Surrogate-model predictions

[surrogate HSE06] monoclinic HfO2, In on Hf's site next to a vacancy of Hf: complex binding energy for total charge 0 = 0.62 eV